Estimated by a model fitted to DFT

With surrogate r²SCAN+rVV10, we obtain for Fm-3m Rh(110) on P42/mnm ZnF2(110) (remark: this method failed a lab check: work of separation) an interfacial work of separation of 0.8 J m⁻².
Calculations on a hexagonal NiAs(10$\bar{1}$1)/rutile IrO$_{2}$(101) stack with surrogate r²SCAN+rVV10 yield an interfacial work of separation of 2 J m⁻².
Calculations on a hexagonal WC(11$\bar{2}$0)/tetragonal Pd$_{4}$S(110) stack with surrogate r²SCAN+rVV10 yield an interfacial work of separation of 4.2 J m⁻².
With surrogate r²SCAN+rVV10, we obtain for a hexagonal Ti$_{2}$GaC(0001)/orthorhombic Ta$_{5}$B$_{6}$(010) stack an interfacial work of separation of 5.8 J m⁻².
With surrogate r²SCAN+rVV10, we obtain for an orthorhombic Co$_{2}$Si(101)/cubic SrF$_{2}$(111) stack (remark: this method failed a lab check: work of separation) an interfacial work of separation of 0.7 J m⁻².
Calculations on a monoclinic TaAs$_{2}$(10$\bar{1}$)/orthorhombic MoP$_{2}$(021) stack with surrogate r²SCAN+rVV10 yield an interfacial work of separation of 1.4 J m⁻².
With surrogate r²SCAN+rVV10, we obtain for Pnma CoB(001) on Pm-3m TbMg(100) an interfacial work of separation of 3.8 J m⁻².
Calculations on an anti-ThCr2Si2-type Gd$_{2}$BiO$_{2}$(103)/hexagonal Sc$_{5}$Ge$_{3}$(10$\bar{1}$1) stack with surrogate r²SCAN+rVV10 yield an interfacial work of separation of 1.8 J m⁻².
With surrogate r²SCAN+rVV10, we obtain for an orthorhombic LaAsTe(101)/cubic CsF(100) stack an interfacial work of separation of 0.6 J m⁻².
With surrogate r²SCAN+rVV10, we obtain for a TaN(10$\bar{1}$1) [P$\bar{6}$m2]/rhombohedral Ba$_{2}$PCl(0001) stack (remark: this method failed a lab check: work of separation) an interfacial work of separation of 0.9 J m⁻².
Calculations on I4/mmm WSi2(001) on I-42m V3S(100) with surrogate r²SCAN+rVV10 yield an interfacial work of separation of 3.9 J m⁻².
Calculations on a bcc K(110)/skutterudite IrSb$_{3}$(110) stack with surrogate r²SCAN+rVV10 (remark: this method failed a lab check: work of separation) yield an interfacial work of separation of 1.2 J m⁻².
Calculations on a cubic Sc$_{3}$InN(110)/orthorhombic CaAg(111) stack with surrogate r²SCAN+rVV10 yield an interfacial work of separation of 1.4 J m⁻².
Calculations on a monoclinic TaAs$_{2}$(10$\bar{1}$)/tetragonal PdHg(101) stack with surrogate r²SCAN+rVV10 yield an interfacial work of separation of 1.4 J m⁻².
With surrogate r²SCAN+rVV10, we obtain for a cubic NaF(100)/rhombohedral Y$_{6}$WO$_{12}$(11$\bar{2}$0) stack an interfacial work of separation of 0.6 J m⁻².
With surrogate r²SCAN+rVV10, we obtain for Sr(001) on a BeO(10$\bar{1}$0) substrate (remark: this method failed a lab check: a work of adhesion's change between two substrates) an interfacial work of separation of 0.6 J m⁻².
With surrogate r²SCAN+rVV10, we obtain for a trigonal Ni$_{2}$In$_{3}$(0001)/cubic ScB$_{12}$(100) stack an interfacial work of separation of 2.4 J m⁻².
With surrogate r²SCAN+rVV10, we obtain for a cubic YP(100)/rhombohedral Ba$_{2}$NF(10$\bar{1}$4) stack (remark: this method failed a lab check: work of separation) an interfacial work of separation of 1.3 J m⁻².
With surrogate r²SCAN+rVV10, we obtain for I4/mcm Mo5Si3(101) on P63/mmc Ta4AlC3(0001) an interfacial work of separation of 4.6 J m⁻².
Calculations on a tetragonal WB(001)/orthorhombic Y$_{3}$Ge$_{5}$(011) stack with surrogate r²SCAN+rVV10 yield an interfacial work of separation of 2.5 J m⁻².
With surrogate r²SCAN+rVV10, we obtain for P63/mmc Zr2InN(0001) on P63/mmc Zn(0001) an interfacial work of separation of 3.1 J m⁻².
Calculations on a trigonal HfSe$_{2}$(0001)/cubic ZnS(111)A stack with surrogate r²SCAN+rVV10 yield an interfacial work of separation of 0.3 J m⁻².
With surrogate r²SCAN+rVV10, we obtain for Pm-3m Ti3InN(100) on F-43m GaAs(100) (remark: this method failed a lab check: work of separation) an interfacial work of separation of 3 J m⁻².
With surrogate r²SCAN+rVV10, we obtain for a hexagonal K$_{3}$P(10$\bar{1}$0)/wolframite NiWO$_{4}$(120) stack an interfacial work of separation of 1.1 J m⁻².